Surrogate-model predictions

film of Sb(0001) [R3̄m] on Ni₃Ge(111) [Pm3̄m]; estimated r2SCAN+rVV10; ideal work of separation 1.51 J m⁻²